Learned estimates of DFT results for known or invented materials (not calculations).

[ML-DFT (r2SCAN)] Tb₃ReO₇ in Amm2: hole mass = 4.4 m_e
[ML-DFT (r2SCAN)] Cs2Ba2Zr6RuO20 in P21: hole mass = 10.1 m_e
[ML-r2SCAN+rVV10] MgBr₂ in I4₁/acd: hole mass = 2.37 m_e
[ML-DFT (r2SCAN)] Mg₃SeS₂O₉ in P2₁/c: hole mass = 10.1 m_e
[ML-DFT (r2SCAN)] Sm₃ScO₆ in Cmc2₁: hole mass = 2.71 m_e
[ML-r2SCAN+rVV10] ordered Sr₀.₇₅Ca₀.₂₅Te₀.₅S₀.₅ in P2₁/m: hole mass = 0.66 m_e
[ML-DFT (r2SCAN)] MgMn₂CuO₄ in R3̄: hole mass = 3.5 m_e
[ML-r2SCAN+rVV10] BaMgSn2F12 in Ibam: hole mass = 11.4 m_e
[ML-DFT (r2SCAN)] Zn2PdF6 in P21/c: hole mass = 11.4 m_e
[ML-r2SCAN+U] Sr₃Os₂O₈ in P1̄: hole mass = 5.0 m_e
[ML-r2SCAN+rVV10] BaSrCaSb₂ in P2₁/c: hole mass = 1.36 m_e
[ML-r2SCAN+U] Mn₃OF₅ in C2/m: hole mass = 4.9 m_e